- Gd2 Si1 (space group P-62m, No. 189): ML-r²SCAN optical reflectivity R at 450 nm 44 %
- Pr6Pd13Cd4 (space group Im-3m): ML-r²SCAN optical reflectivity R at 450 nm 48 %
- Mg1 Sb1 (space group C2/m, No. 12): ML-r²SCAN optical reflectivity R at 450 nm 44 %
- Ca1 Ni1 Y1 Zn1 (space group P4mm, No. 99): ML-r²SCAN optical reflectivity R at 450 nm 44 %
- Al1 Au2 Ba1 Zn1 (space group P4/nmm, No. 129): ML-r²SCAN optical reflectivity R at 450 nm 65 %
- Co4 Hf3 Ta1 Ti12 Zn12 (space group Cm, No. 8): ML-r²SCAN optical reflectivity R at 450 nm 52 %
- Au5 In2 La1 (space group Immm, No. 71): ML-r²SCAN optical reflectivity R at 450 nm 57 %
- SrPd5Ni7 (space group Imm2): ML-r²SCAN optical reflectivity R at 450 nm 57 %
- Ca1 Pt1 Sb1 (space group C2/m, No. 12): ML-r2SCAN+rVV10 optical reflectivity R at 450 nm 42 %
- C4 Mo5 V1 (space group P4/m, No. 83): ML-r²SCAN optical reflectivity R at 450 nm 53 %
- Ag1 Au1 Ta6 (space group Pm-3, No. 200): ML-r²SCAN optical reflectivity R at 450 nm 59 %
- Au10 Mg10 Nd5 S4 Te6 (space group R-3m, No. 166): ML-r²SCAN optical reflectivity R at 450 nm 34 %
- Au6 Ba2 Ge1 Sb1 (space group C2/m, No. 12): ML-r²SCAN optical reflectivity R at 450 nm 51 %
- ordered In0.4Al0.6 (space group R-3m, No. 166): ML-r²SCAN optical reflectivity R at 450 nm 91 %
- Ge1 N2 Na1 Sc4 (space group P-6m2, No. 187): ML-r²SCAN optical reflectivity R at 450 nm 38 %
- Hf1 Rh1 Zn11 (space group C2/m, No. 12): ML-r²SCAN optical reflectivity R at 450 nm 53 %